Estimates, from a fitted model

# ML-estimated static dielectric constant; ML-estimated melting point [kelvins]; ML-estimated forbidden gap [eV]
Ag0.8Li1.2CO3, 9.5 930 4.00
Ba3Ca3Cr7O18, 15.9 2068 1.56
Ca3V2O7, 77 1932 0.78
Ba4Sr2Ga2CoSe10, 12.5 1396 1.73
Cu5NbTa3O15, 25.8 1602 2.42
Ca2Mn3SbF13, 8.8 1050 5.56
Ba3In2N4, 26.3 1374 1.45
KV3O8, 14.7 1072 2.14